ML estimates for real and hypothetical materials.

When the silver (111)–rutile-type silica (110) interface is calculated with ML-r2SCAN+rVV10 (remark: this method failed a lab check), the separation work is 0.66 J m-2.
When Pt(001) on TaB(111) (CrB structure) is calculated with ML-r2SCAN+rVV10 (remark: this method failed a lab check), the separation work is 5.23 J m-2.
We ran ML-r2SCAN+rVV10 on the platinum (111)–yttrium oxide (110) interface (remark: this method failed a lab check) and found that its separation work is 1.56 J m-2.
We ran ML-r2SCAN+rVV10 on the chromium (110)–rutile-type germanium dioxide (100) interface (remark: this method failed a lab check) and found that its separation work is 2.85 J m-2.
We ran ML-r2SCAN+rVV10 on the tungsten (110)–Ca-terminated calcium titanate (010) interface (remark: this method failed a lab check) and found that its separation work is 1.45 J m-2.
When the titanium (0001)–niobium disilicide (112̄1) interface is calculated with ML-r2SCAN+rVV10 (remark: this method failed a lab check), the separation work is 4.48 J m-2.
When Co(0001) on Ta2C(0001) (anti-CdI2 structure) is calculated with ML-r2SCAN+rVV10 (remark: this method failed a lab check), the separation work is 5.37 J m-2.
When TiAl(101) on W-ended WC(0001) (tungsten carbide structure) is calculated with ML-r2SCAN+rVV10 (remark: this method failed a lab check), the separation work is 4.58 J m-2.
When the copper (111)–WSi-terminated pentatungsten trisilicide (110) interface is calculated with ML-r2SCAN+rVV10 (remark: this method failed a lab check), the separation work is 3.82 J m-2.
When Li(110) on La-ended La2SiO5(010) (X1 oxyorthosilicate structure) is calculated with ML-r2SCAN+rVV10 (remark: this method failed a lab check), the separation work is 1.00 J m-2.
When the platinum (111)–hafnium carbide (110) interface is calculated with ML-r2SCAN+rVV10 (remark: this method failed a lab check), the separation work is 4.97 J m-2.
We ran ML-r2SCAN+rVV10 on Bi(0001) on TaN-ended Ta2N(11−21) (ε-Fe2N structure) (remark: this method failed a lab check) and found that its separation work is 1.48 J m-2.
We ran ML-r2SCAN+rVV10 on CuAu(101) on Ti-ended Ti3SiC2(0001) (312 MAX structure) (remark: this method failed a lab check) and found that its separation work is 4.16 J m-2.
When the tin (100)–Ca-terminated calcium titanate (010) interface is calculated with ML-r2SCAN+rVV10 (remark: this method failed a lab check), the separation work is 0.63 J m-2.
We ran ML-r2SCAN+rVV10 on the lanthanum (001)–lanthanum oxybromide (001) interface (remark: this method failed a lab check) and found that its separation work is 0.56 J m-2.
When the platinum (111)–WC-terminated ditungsten carbide (110) interface is calculated with ML-r2SCAN+rVV10 (remark: this method failed a lab check), the separation work is 4.64 J m-2.
We ran ML-r2SCAN+rVV10 on Sn(100) on CaWO4(001) (scheelite structure) (remark: this method failed a lab check) and found that its separation work is 0.32 J m-2.
We ran ML-r2SCAN+rVV10 on the lead (111)–iridium monosilicide (011) interface (remark: this method failed a lab check) and found that its separation work is 1.55 J m-2.
When the lead (111)–B-terminated titanium diboride (0001) interface is calculated with ML-r2SCAN+rVV10 (remark: this method failed a lab check), the separation work is 2.09 J m-2.
When the aluminum (001)–zinc tungstate (010) interface is calculated with ML-r2SCAN+rVV10 (remark: this method failed a lab check), the separation work is 0.95 J m-2.
We ran ML-r2SCAN+rVV10 on the scandium trialuminide (111)–ditantalum silicide (101) interface (remark: this method failed a lab check) and found that its separation work is 3.31 J m-2.
We ran ML-r2SCAN+rVV10 on the sodium (110)–B-terminated titanium diboride (0001) interface (remark: this method failed a lab check) and found that its separation work is 2.43 J m-2.
When the Pt₃Sn (111)–titanium carbide (110) interface is calculated with ML-r2SCAN+rVV10 (remark: this method failed a lab check), the separation work is 3.85 J m-2.
When the rhodium (111)–calcium stannate (001) interface is calculated with ML-r2SCAN+rVV10 (remark: this method failed a lab check), the separation work is 1.93 J m-2.